Within ML-r²SCAN, ScPdZn (#107) is found to have a cohesive energy Ec including the spin-orbit interaction of 3.9 eV per atom.
Mg2ZnIrO6 (#146) was studied in ML-r²SCAN, where its cohesive energy Ec including the spin-orbit interaction equals 4.6 eV per atom.
Within ML-r²SCAN, Nb8W5 (#166) is found to have a cohesive energy Ec including the spin-orbit interaction of 6.9 eV per atom.
Within ML-r2SCAN+rVV10, AgCdAsSe3 (#19) is found to have a cohesive energy Ec including the spin-orbit interaction of 2.8 eV per atom.
Within ML-r²SCAN, Ru2TiSn (Fm-3m) is found to have a cohesive energy Ec including the spin-orbit interaction of 5.6 eV per atom.
Within ML-r²SCAN, Ca2Pt3AuGa4 (P-6m2) is found to have a cohesive energy Ec including the spin-orbit interaction of 4.3 eV per atom.
Hf3WB7 (#63) was studied in ML-r²SCAN, where its cohesive energy Ec including the spin-orbit interaction equals 7.1 eV per atom.
Mg2In10CuAu (#162) was studied in ML-r²SCAN, where its cohesive energy Ec including the spin-orbit interaction equals 2.4 eV per atom.
BaAuVTe3 (P21/m) was studied in ML-r2SCAN+rVV10, where its cohesive energy Ec including the spin-orbit interaction equals 3.9 eV per atom.
NiSn2As2Pt (#1) was studied in ML-r²SCAN, where its cohesive energy Ec including the spin-orbit interaction equals 3.9 eV per atom.
Within ML-r²SCAN, Ti3Si2Pt (P4/mmm) is found to have a cohesive energy Ec including the spin-orbit interaction of 5.6 eV per atom.
Within ML-r²SCAN, NaPtSi (#14) is found to have a cohesive energy Ec including the spin-orbit interaction of 4.3 eV per atom.
Mg2RhTe (#63) was studied in ML-r²SCAN, where its cohesive energy Ec including the spin-orbit interaction equals 3.3 eV per atom.
Within ML-r²SCAN, HoCuP2 (P4/nmm) is found to have a cohesive energy Ec including the spin-orbit interaction of 4.7 eV per atom.
TlTeI3 (P21/c) was studied in ML-r2SCAN+rVV10, where its cohesive energy Ec including the spin-orbit interaction equals 1.8 eV per atom.
Within ML-r²SCAN, Sc6FeC2 (#189) is found to have a cohesive energy Ec including the spin-orbit interaction of 5.1 eV per atom.
RuMgIn (I4/mmm) was studied in ML-r²SCAN, where its cohesive energy Ec including the spin-orbit interaction equals 3.5 eV per atom.
Within ML-r²SCAN, Hf3FeMo8 (#160) is found to have a cohesive energy Ec including the spin-orbit interaction of 5.7 eV per atom.
Within ML-r²SCAN, Mg3Fe8Ir (#160) is found to have a cohesive energy Ec including the spin-orbit interaction of 4.0 eV per atom.
Within ML-r²SCAN, Pb5Pd3Ti2O15 (#8) is found to have a cohesive energy Ec including the spin-orbit interaction of 4.4 eV per atom.
Within ML-r²SCAN, Y4MgZn11Pd2RhAu2 (#99) is found to have a cohesive energy Ec including the spin-orbit interaction of 3.1 eV per atom.
Within ML-r²SCAN, La2AuZn7 (#115) is found to have a cohesive energy Ec including the spin-orbit interaction of 2.6 eV per atom.
Au2Ru5P (#55) was studied in ML-r²SCAN, where its cohesive energy Ec including the spin-orbit interaction equals 5.1 eV per atom.
La3IrPt2Sn3 (#189) was studied in ML-r²SCAN, where its cohesive energy Ec including the spin-orbit interaction equals 5.2 eV per atom.
Within ML-r²SCAN, SrIrIn (Pnma) is found to have a cohesive energy Ec including the spin-orbit interaction of 3.9 eV per atom.
Within ML-r²SCAN, MgTi9Al3Zn2Tc6Ni3 (#129) is found to have a cohesive energy Ec including the spin-orbit interaction of 5.0 eV per atom.
Mg6Pt5Sn (#71) was studied in ML-r²SCAN, where its cohesive energy Ec including the spin-orbit interaction equals 4.0 eV per atom.
Y5Co2Te2 (#64) was studied in ML-r2SCAN+rVV10, where its cohesive energy Ec including the spin-orbit interaction equals 4.8 eV per atom.
Within ML-r²SCAN, TiNb12Au3 (Pmmm) is found to have a cohesive energy Ec including the spin-orbit interaction of 5.9 eV per atom.
Within ML-r²SCAN, BaY6Al13Co2Ge8 (#1) is found to have a cohesive energy Ec including the spin-orbit interaction of 4.3 eV per atom.
Cs2VTe3 (#1) was studied in ML-r2SCAN+rVV10, where its cohesive energy Ec including the spin-orbit interaction equals 3.1 eV per atom.
Ca2Ag2Ga3 (#12) was studied in ML-r²SCAN, where its cohesive energy Ec including the spin-orbit interaction equals 3.0 eV per atom.